Estimated by a model fitted to DFT

According to estimated HSE06, an interstitial vanadium atom neighboring P incorporated on the Zr sublattice in monoclinic ZrO₂ has a binding energy of the complex for n-type limit, EF = Ec (positive if bound) of 1.69 eV. At the ML-predicted HSE06 level, a single P atom replacing Sc immediately neighbouring N substituting for O in cubic Sc2O3 (Ia-3) shows a binding energy (positive if they attract) (N_O(-1) + P_Sc(-2) → N_O–P_Sc(-3)) of 0.37 eV. At the ML-HSE06 level, a Li_i interstitial next to interstitial N in zinc-blende GaAs (F-43m) shows an energy released by the reaction Li_i(+1) + N_i(-1) → Li_i–N_i(0) of 0.89 eV. At the ML-predicted HSE06 level, a complex of gallium substituting for carbon and scandium at a silicon site in 4H-SiC shows a binding energy (attraction positive) for Ga_C(+1) + Sc_Si(-1) → Ga_C–Sc_Si(0) of 1.14 eV. At the estimated HSE06 level, the Al_Si-Sr_Si complex in α-quartz SiO2 (P3221) shows an equilibrium binding energy at mid-gap of -0.9 eV. At the ML-HSE06 level, Ga on Zn's site next to interstitial Fe in wurtzite ZnO (P63mc) shows a binding energy, neutral complex from neutral partners of -0.08 eV. At the ML-predicted HSE06 level, La substituting for Si directly beside a single Br atom replacing O in ZrSiO4 (I41/amd) shows a binding energy (Fermi level at mid-gap) of 1.11 eV. At the ML-HSE06 level, a single Be interstitial paired with a single Be atom replacing Al at nearest-neighbour distance in wurtzite AlN shows a binding energy for Be_Al(-1) + Be_i(+2) → Be_Al–Be_i(+1) of 2.28 eV. According to estimated HSE06, a complex of one Mg atom in place of a host Cu atom and interstitial Mn at nearest-neighbour separation in cuprite Cu2O has a binding energy (positive if they attract) (Mg_Cu(+1) + Mn_i(0) → Mg_Cu–Mn_i(+1)) of 0.89 eV. At the ML-estimated HSE06 level, a Ti_W substitution next to an oxygen atom at an interstitial site in 2H-WSe2 (P63/mmc) shows a binding energy for E_F pinned at the conduction band's bottom of -0.18 eV. At the ML-predicted HSE06 level, a nearest-neighbor pair of substitutional selenium on the oxygen sublattice and a magnesium atom occupying a hafnium site in hafnon, HfSiO4 shows an association energy for Mg_Hf(-2) + Se_O(+1) → Mg_Hf–Se_O(-1) of 1.71 eV. At the ML-estimated HSE06 level, a complex of Au at a site normally held by Ge and one B atom in place of a host Si atom at nearest-neighbour separation in zinc-blende SiGe (an ordered alloy) shows a binding energy for E_F pinned at the conduction band's bottom of -0.5 eV.